ML-r²SCAN+rVV10 with HSE06 band edges predicts that orthorhombic KNbO3(010) covered by cubic RuSi(110), coincidence cell 3 has a hole barrier from RuSi into KNbO3 of 3.12 eV.

ML-r²SCAN+rVV10 with HSE06 band edges gives rhombohedral Bi2Te3(0001) covered by cubic NaCl(110) a hole barrier from NaCl into Bi2Te3 of -2.31 eV.